Estimates for ideal, clean interfaces

compound  method  remark  work of separation W_sep [J/m2]
P4/mmm BaNb7O9(001) on P21/m HfTe3(001)  ML-estimated r2SCAN+rVV10  -  1
Ti-ended CaTiO3 (010) covered by Sr (111)  ML-estimated r2SCAN+rVV10  this method failed a lab check: a work of adhesion's change between two substrates  1.9